This document contains no calculations or measurements, only machine-learned estimates of what each named method would give. Some random noise has been added.

In estimated r2SCAN+rVV10, the relaxed film-substrate work of separation associated with Ga(010)/WSi2(101) (molybdenum disilicide structure) with 3.7 atoms/nm² of S between film and substrate (remark: this method has passed no lab check, and failed one on pairs that react) is about 1.38 J/m2.
The estimated r2SCAN+rVV10 result for the film-substrate work of separation (including relaxation, with the impurity remaining on the surface where it is more stable) of the interface between Ru(0001) and baryte-type BaSO4(100) containing H at 0.54 monolayer coverage (remark: this method failed a lab check: a work of adhesion's change between two substrates) is 0.4 J/m2.
For the TiAl(101)/polar orthorhombic hafnia-type HfO2(110) interface after the addition of a sheet density of 1.2e15 C atoms per cm² (remark: not checked against measurements), we find the estimated r2SCAN relaxed film-substrate work of separation to be 1.22 J/m2.
Checked the estimated r2SCAN relaxed separation work for the In(101)/TiSi(210) (FeB structure) interface after the addition of 4.1e14 Cr atoms per square centimetre (remark: not checked against measurements) and got 1.7 J/m².
Question: For W(110) on LaAlO3(11-20) (rhombohedral perovskite structure) with an amount of Cl equivalent to 0.50 ML where the two meet (remark: not checked against measurements), what is the work of adhesion (energy per area to part the interface into relaxed surfaces, leaving the impurity where the energy is lower) in estimated r2SCAN? Answer: about 0.15 J/m2.
For reference, the estimated HSE06 neutral-state binding energy for Mg on the Ge sublattice with the Se_Ge substitutional defect as its nearest neighbour in germanium is 2.4 eV.
Turning to the Hf interstitial at the Ge(111) face beneath a layer of TiAl3 (remark: an idealized interface), the estimated r2SCAN segregation energy amounts to -2.19 eV.
In estimated HSE06, the defect-pair binding energy associated with the Te-on-C substitution adjacent to a monovacancy in diamond (remark: all defects neutral) is 12.1 eV.
What does estimated HSE06 give for the defect binding energy (pair and separate parts all uncharged, positive means bound) of an extra Zn atom between lattice sites paired with the Sc_i defect at nearest-neighbour distance in In2O3 (Ia-3)? -0.8 eV.
The estimated r2SCAN+rVV10 number for the work of separation (relaxed separated slabs minus the joined interface, per unit area, with the impurity on its preferred side) of a film of TiAl(101) on delafossite-type PtCoO2(01-12) with 8.0e14 Al atoms per square centimetre at the interface (remark: this method has passed no lab check, and failed one on pairs that react) is about 2.6 J/m2.
With exchange and correlation described by estimated r2SCAN, the minimum segregation energy (interface minus semiconductor interior, at the most favourable site) for the Al interstitial at an interface site in the Sb/Si(110) stack (remark: an idealized interface) is about -2.0 eV.
For the Fe(110)/Pd-ended PdCoO2(0001) (delafossite structure) stack with Mg at 5.8 atoms per nm² between the layers (remark: this method has passed no lab check, and failed one on pairs that react), we find the estimated r2SCAN+rVV10 relaxed work of separation to be 3.32 J/m2.
